Estimates, from a fitted model

For each compound: ML-estimated highest phonon frequency [meV]; ML-estimated microhardness [GPa]
Mg2As1.04P0.96O7 | 149 6.8
Li8Er7Ge10 | 44.9 4.5
Ga2NiSeS3 | 53.1 3.4
K3ScCl6 | 39.9 0.72
RbEu(BH4)3 | 313 2.1
B4Cl2HgO6 [Pnma] | 202 3.8
EuC5O8 | 244 3.4
K2NaCr0.02Ga0.98F6 | 68.0 2.4
CsH2I3 | 168 0.47
Rb2Ni3O4 | 83.9 3.8
KAl(SeO4)2 | 122 3.8
Ba2PbTeO6 | 89.4 5.3
W0.44Si0.56S2 | 76.4 4.4
Sm0.8La0.2CoO3 | 83.7 13
Ti0.85Ru0.15O2 | 102 9
BaMgSi2 | 49.1 4.1
Ba2ScFeO5 | 89.8 5.8
Sr2Fe0.9Ni0.1TeO6 | 94.2 8
Mn2Al4Co2SnS12 | 59.8 3.5
PtSbSe0.3Te0.7 | 25.0 5.2
CsLaH4 | 153 1.9
TaMn3TlO9 | 95.9 10
LiBr0.47Cl0.53 | 27.5 0.30
Na2Ti6S13 | 52.2 2.5